compound, space group, system, method, remark, result
Zn2Cu13AsPd6, #121, -, ML-r2SCAN, -, predicted Eg 0.00 eV
"Ta2Co/Si(001) Schottky junction, with interfacial P", -, -, ML-r2SCAN, -, specific interface energy γi 0.26 J/m2
glassy Si19.6La16.6Mg1.5O55.4N6.8, -, -, ML-HSE06, a learned potential made the glass, predicted bandgap with tail states 4.86 eV
TiIrSi, #62, -, ML-r2SCAN, -, intrinsic resistivity at 300 K 113 uOhm cm
MoSb2F, #1, -, ML-r2SCAN+rVV10, -, E_form -0.83 eV per atom
Y6TeO12, #148, O self-interstitial (O(i)), ML-HSE06, further charges may be stable, E(+/0) - E_VBM 0.88 eV
PbMnF4, #140, -, ML-r2SCAN+U, -, bulk modulus K 80 GPa
Nd3In4AgSb2S8, #1, -, ML-r2SCAN+rVV10, without LO-TO splitting, highest optical phonon frequency at Γ 314 cm^-1
"Y2BiO2(103) (I4/mmm)/Sr2NBr(0001) (R-3m) stack, coincidence cell 3", -, -, ML-r2SCAN+rVV10, this method failed a lab check, work of separation W_sep 0.44 J/m2
Cu2Ge, #62, -, ML-r2SCAN, -, intrinsic resistivity at 300 K 14.4 uOhm cm
TiNb2C3, C2/m, (010) surface, ML-r2SCAN, -, surface energy per unit area 2.10 J/m2
cobalt(II) tellurite (CoTeO3), #148, "(10-14) facet, from the bulk band edges", ML-r2SCAN+U, -, VBM depth below vacuum 5.94 eV
Dy3YN4, #217, -, ML-r2SCAN, -, E_form -1.98 eV per atom
a-SiO2/a-HfO2 heterostructure with a ternary oxide interlayer of 75 cation% Nb and 25 cation% Ho, -, -, ML-r2SCAN, a learned potential made the glass; this method failed a lab check; the HfO2 is largely crystalline, ΔVT -0.146 V
glassy Al39.3Zr4.4O33.8N22.5, -, -, ML-r2SCAN+rVV10, a learned potential made the glass, Young's modulus (Y) 184 GPa
"MgSiAs2(101) (I-42d)/MgGeN2(010) (Pna21) stack, coincidence cell 2", -, -, ML-r2SCAN+rVV10, this method failed a lab check, work of separation W_sep 1.35 J/m2